Estimates, from a fitted model

Columns: ML-estimated bulk modulus [GPa]; ML-estimated rigidity modulus [GPa]; ML-estimated Debye temperature Θ_D [kelvins]
cubic Nb3Rh0.81Co0.19 [Pm-3n] = 220, 90, 390
Ba2MnAs2O8 = 68, 30.7, 320
KLuSe2 = 42.0, 26.2, 230
orthorhombic Ni0.3Pt0.7B [Pnma] = 252, 83, 340
RbLiCr2HO6 = 30.8, 16.9, 300
tetragonal Zr1.78Co2Sn1.22 [P4_2/mnm] = 144, 72, 370
CeP2Ru2 = 116, 82, 350
trigonal InAlMoS6 [P-31c] = 24.3, 14.5, 230